# Machine-learning estimates for known or invented materials (not calculations)

spinel calcium chromite by ML-r2SCAN+U → vibrational free energy F_vib at T = 1000 K -174 meV atom⁻¹
Rb2AuF7 in R-3 by ML-r²SCAN → non-SOC r2SCAN band gap 2.81 eV
N10H8F4O6Pb in C2/c by ML-r2SCAN+rVV10 → predicted lowest direct bandgap 4.05 eV
barium metagermanate (BaGeO3) in C2/c, N_O, in the growth that favours it most by ML-r2SCAN with HSE06 band edges (remark: further charges may be stable) → formation energy at the VBM for charge state -1 5.14 eV
La2GeH8C20N4Cl14 in P-1 by ML-r2SCAN+SOC → valence-band spin splitting 0.00 meV
Ca7SiP6 in Ibam, at 300 K by ML-r²SCAN → median MFP of heat-carrying phonons 28.9 nm
BaMg4Si3 in P4/mmm by ML-r²SCAN → reflectance at 650 nm 47.6 %
MnCS4 in C2/m by ML-r2SCAN+rVV10 → zero-point energy 59.5 meV atom⁻¹